# Surrogate-model predictions for real and hypothetical materials

According to ML-r2SCAN with HSE06 band edges, a phosphorus-for-germanium substitution (PGe) in olivine-type Mg2GeSe4 (at the allowed chemical potentials that minimize its formation energy) (remark: further charges may be stable) has a formation energy ΔE_f with the Fermi level at the center of the bandgap of 0.75 eV.
At the ML-r2SCAN with HSE06 band edges level, a carbon interstitial (C_i) in KAgC2 (space group P4/mmm, tetragonal) (at the allowed chemical potentials that minimize its formation energy) (remark: further charges may be stable) shows a formation energy ΔE_f with the Fermi level at the center of the bandgap of 3.62 eV.